Estimated by a model fitted to DFT

crystal & method & remark & ideal work of separation (W$_{sep}$) [J/m2] \\
\hline
hexagonal LaZn$_{5}$ (10$\bar{1}$0) on trigonal hafnium disulfide (0001) & ML-estimated r2SCAN+rVV10 & this method failed a lab check: work of separation & 1.22 \\
orthorhombic hafnium monosilicide (001) on tetragonal copper zinc germanium selenide (101) & ML-estimated r2SCAN+rVV10 & this method failed a lab check: work of separation & 1.69 \\
P6/mmm VB2(10-12) on P-6m2 NbN(10-10) & ML-estimated r2SCAN+rVV10 & - & 3.7 \\
rhombohedral Ti$_{8}$C$_{5}$ (01$\bar{1}$5) on bcc niobium (110) & ML-estimated r2SCAN+rVV10 & - & 3.75 \\
tetragonal hafnium dihydride (112) on cubic Nb$_{3}$Al$_{2}$C (100) & ML-estimated r2SCAN+rVV10 & - & 2.99 \\
hexagonal Nb$_{2}$AlC (10$\bar{1}$0) on cubic ScAuSn (110) & ML-estimated r2SCAN+rVV10 & this method failed a lab check: work of separation & 2.18 \\
Pm-3m YZn(110) on Fm-3m LaTe(100) & ML-estimated r2SCAN+rVV10 & - & 1.24 \\
hexagonal palladium monotelluride (10$\bar{1}$0) on cubic zinc selenide (110) & ML-estimated r2SCAN+rVV10 & this method failed a lab check: work of separation & 0.63 \\